Surrogate-model predictions

{"compound": "monoclinic ZrO2", "system": "In_Zr-Cr_i complex", "method": "ML-predicted HSE06", "charge-conserving binding energy for In_Zr(-1) + Cr_i(-1) → In_Zr–Cr_i(-2) [eV]": 0.16}
{"compound": "c-Si", "system": "substitutional Ag on the Si sublattice paired with Be replacing a Si atom", "method": "ML-predicted HSE06", "energy released by the reaction Ag_Si(+1) + Be_Si(-2) → Ag_Si–Be_Si(-1) [eV]": 1.53}
{"compound": "α-Al2O3", "system": "one Zr atom in place of a host Al atom as a nearest neighbour of B at a site normally held by Al", "method": "ML-HSE06", "stabilization energy of the pair in B_Al(-2) + Zr_Al(0) → B_Al–Zr_Al(-2) [eV]": 1.95}
{"compound": "zinc-blende GaAs", "system": "V_Ga vacancy beside a F atom occupying an As site", "method": "estimated HSE06", "binding energy (positive if they attract) (between neutral defects) [eV]": 3.29}